Surrogate-model predictions

BAs (space group F-43m), Mn migration by the vacancy mechanism, zinc-blende, on B's site, paired with a vacancy of B, charge -1
functional: estimated DFT-HSE06
migration barrier: 3.72 eV

θ-Al<sub>2</sub>O<sub>3</sub> (space group C2/m), P hopping between interstitial positions, charge state +1
functional: ML-predicted DFT-r2SCAN
migration barrier: 0.63 eV

anatase TiO<sub>2</sub> (space group I4<sub>1</sub>/amd), diffusion of O-site P via O vacancies, charge state -1
functional: ML-DFT-r2SCAN
migration barrier: 2.84 eV

zinc-blende GaSb (space group F-43m), Co hopping between interstitial positions, charge state +1
functional: surrogate DFT-HSE06
migration barrier: 0.51 eV